amorphous Si28.8Al5.5Ti2.2O50.2N13.3
functional: ML-r2SCAN
remark: a learned potential made the glass
predicted gap with tail states: 2.43 eV

iridium in Fm-3m, dilute Al solute
functional: ML-r2SCAN
heat of solution from its element: -1.69 eV

NaSr5GeSe5 in P2
functional: ML-r2SCAN
electron effective mass: 0.77 m_e

Cr3CN2 in Immm, neutral C vacancy, C-rich chemical potentials
functional: ML-r2SCAN
formation energy: 0.14 eV

Gd6Y23(100) in Fm-3m
functional: ML-r2SCAN
surface energy: 1.01 J/m2

Zr2VO in P63/mmc
functional: ML-r2SCAN
plasma frequency: 2.50 eV

film of hexagonal Ta4AlC3(0001) on β-Mg2V2O7(001)
functional: ML-r2SCAN+rVV10 with HSE06 band edges
remark: this method failed a lab check
electron barrier: 0.46 eV

bilayer TaNi2TeS
functional: ML-r2SCAN+rVV10
remark: this method failed a lab check
work of separation: 0.371 J/m²

amorphous Sr42Y4.9Zn2O51.2
functional: ML-r2SCAN with HSE06's shift
remark: a learned potential made the glass; this method failed a lab check
predicted Tauc gap: 3.74 eV

InGaAs (In fraction 0.0625)/InP heterostructure, (001) orientation, at the in-plane lattice constant of GaAs
functional: ML-HSE06+SOC
remark: this method failed a lab check
electron barrier from the first layer into the second: -0.06 eV

Ca2Si3S in R-3m, P on Si's site
functional: ML-r2SCAN with HSE06 band edges
remark: further charges may be stable
transition level above valence band (+1/0): 0.86 eV

hexagonal Ti2GaC(0001) on top of orthorhombic GeAsSe(001), fit 2
functional: ML-r2SCAN+rVV10
remark: this method failed a lab check
work of separation: 2.95 J/m²